Predictions of a model fitted to DFT for materials that may not exist (not simulated directly)

cubic antiperovskite Sr3AsN
functional: ML-DFT (r2SCAN)
static dielectric constant: 53.5

cubic ordered GaAs0.25P0.75 (P-43m), Sr(Ga), in the growth that favours it most
functional: ML-r2SCAN with HSE06 band edges
remark: further charges may be stable
ΔHf (EF = E_VBM + Eg/2): 2.98 eV

Zn–Mg–La–O glass (29.3 at.% Zn, 14.6 at.% Mg, 4.9 at.% La and 51.2 at.% O)
functional: ML-r2SCAN with HSE06's shift
remark: a learned potential made the glass; this method failed a lab check
predicted Tauc-plot optical bandgap: 3.04 eV

LaAl0.75Sc0.25O3/La0.5Bi0.5LuO3 heterojunction, coherently strained to (001)-oriented LSAT
functional: an ML model of a dielectric-dependent hybrid with spin–orbit coupling
remark: this method failed a lab check
valence-band offset (LaAl0.75Sc0.25O3 minus La0.5Bi0.5LuO3): -1.13 eV

cubic Li3VTe4 (P-43m)
functional: ML-r2SCAN+rVV10
κL (avg., isotopically pure, 300 K, r2SCAN-BTE): 1.04 W m⁻¹ K⁻¹

Pbcn CaB2O4(001) on Fm-3m MgO(100)
functional: ML-r2SCAN+rVV10
remark: this method failed a lab check
work of separation per unit area: 0.59 J/m2

Ga(010) deposited on Si-terminated Mo3Si(110)
functional: ML-r2SCAN+rVV10
remark: this method failed a lab check
interface separation energy: 2.51 J/m2

1L-arsenene in contact with NbN(100)
functional: ML-r2SCAN+rVV10 with HSE06 band edges
remark: this method failed a lab check
electron barrier height: 0.34 eV